compound  theory  remark  work of adhesion Wad for rigid separation [J m⁻²]
largely disordered La3Ni gate electrode on a-Al2O3, interfacial oxygen 7 nm⁻²  ML-DFT (r2SCAN)  a learned potential made the glass  3.09
Pt3Pd gate electrode on a-HfSiO4  ML-DFT (r2SCAN)  a learned potential made the glass  0.76
largely disordered TlMo gate electrode on a-Al2O3  ML-DFT (r2SCAN)  a learned potential made the glass  0.74
ReTc on amorphous HfO2 with 2 O/nm² between them  ML-DFT (r2SCAN)  a learned potential made the glass  2.71
crystalline MoAlC2 gate electrode on a-ZrO2, interfacial oxygen 2 nm⁻²  ML-DFT (r2SCAN)  a learned potential made the glass  3.47
crystalline IrZrC2 gate electrode on a-ZrO2, interfacial oxygen 4.5 nm⁻²  ML-DFT (r2SCAN)  a learned potential made the glass  3.65
HfLu on amorphous HfSiO4  ML-DFT (r2SCAN)  a learned potential made the glass  3.10
W3Ti gate electrode on a-ZrO2, interfacial oxygen 7 nm⁻²  ML-DFT (r2SCAN)  a learned potential made the glass  3.33